Calculated results with some random noise added

approximate r2SCAN predicts that migration of the In_Mg–V_Mg pair in rock-salt magnesia (1- charge state) has a three-dimensional migration energy of 2.43 eV.